These calculated values have been blurred a little, so none is exact

- θ-Al2O3, In_int carrying total charge +3: approximate r2SCAN (remark: The r2SCAN search in the smaller supercell gave a path whose top lies 0.5 eV above this path's highest saddle in that same cell; In r2SCAN a form with the displaced host atom further from the guest, or the host further rearranged, lies up to 0.5 eV below the lowest compact form; The r2SCAN search in 100 sites also met a path whose top is at only about 0.8 eV) migration barrier (along [0 1 0]) 1.06 eV